Surrogate-model predictions

The Mn–vacancy complex (Mn_Hf–V_O) in monoclinic HfO2 was studied in surrogate HSE, where its binding energy of the complex (isolated defects minus complex) for (Mn_Hf-V_O)^{•••} from Mn_Hf^{•} + V_O^{••} equals -0.03 eV.

The vacancy–C complex (V_Ga–C_i) in GaN was studied in ML-HSE, where its binding energy of the complex (isolated defects minus complex) for (V_Ga-C_i)′ from V_Ga′′ + C_i^{•} equals 5.12 eV.

Within ML-predicted HSE, the Cl–P complex (Cl_Si–P_Si) in 4H-SiC is found to have a binding energy of the complex (isolated defects minus complex) for n-type limit, EF = Ec of 1.35 eV.

I on O's site next to N on O's site in alpha-Al2O3 (space group R-3c) was studied in ML-HSE, where its binding energy of the complex (isolated defects minus complex) for (I_O-N_O)^{••••} from I_O^{•} + N_O^{•••} equals 0.17 eV.